monoclinic IrCu₂Ga₈ (space group C2/m) | ML-r2SCAN meta-GGA | bulk elastic modulus 96 GPa
La2TiPt4Ge3 (space group P-4m2) | ML-r2SCAN meta-GGA | bulk elastic modulus 137 GPa
orthorhombic Al₂ZnCo₃GePt₂ (space group Pmmn) | ML-r2SCAN meta-GGA | bulk elastic modulus 171 GPa
Sr2InAl (space group P63/mmc) | ML-r2SCAN+rVV10 | bulk elastic modulus 27.2 GPa
tetragonal FeGa₂Sn (space group P4̄2₁m) | ML-DFT (PBEsol) | bulk elastic modulus 104 GPa
rhombohedral CuPd₃Te₆ (space group R3) | ML-r2SCAN meta-GGA | bulk elastic modulus 76 GPa
monoclinic Rb₂BaNpTe₄ (space group P2/m) | ML-r2SCAN+rVV10 | bulk elastic modulus 25.1 GPa
orthorhombic HfAsSb (space group Immm) | ML-r2SCAN meta-GGA | bulk elastic modulus 102 GPa
IrSe2O6 (space group P321) | ML-r2SCAN meta-GGA | bulk elastic modulus 38.8 GPa
tetragonal HfWGe₂Si₂ (space group P4̄m2) | ML-r2SCAN meta-GGA | bulk elastic modulus 162 GPa
tetragonal AgCu₂TaTe₄ (space group P4̄2m) | ML-r2SCAN+rVV10 | bulk elastic modulus 31.1 GPa
tetragonal Ti₂NiSi₂ (space group P4/mbm) | ML-r2SCAN meta-GGA | bulk elastic modulus 169 GPa
tetragonal KRh₂As₂ (space group I4/mmm) | ML-r2SCAN meta-GGA | bulk elastic modulus 52 GPa
cubic MgRhGa₂ (space group Fm3̄m) | ML-r2SCAN meta-GGA | bulk elastic modulus 119 GPa
trigonal Mg₈CuPd₃RuRh₃ (space group P3m1) | ML-r2SCAN meta-GGA | bulk elastic modulus 113 GPa
orthorhombic MnInGaAlO₆ (space group Pna2₁) | ML-r2SCAN meta-GGA | bulk elastic modulus 169 GPa